Learned estimates of DFT results for materials that may not exist (not calculations):

Within ML-r2SCAN meta-GGA, neutral V_Ca in calcium aluminum germanide (CaAl2Ge2) (space group Pnma) (Ca-rich conditions) is found to have a formation energy E_f of 2.53 eV.

Cu-B-N glass (25 at.% B and 16 at.% N, balance Cu, 2.812 g/cm3) was studied in ML-r²SCAN+rVV10 (remark: a learned potential made the glass), where its Young modulus equals 226 GPa.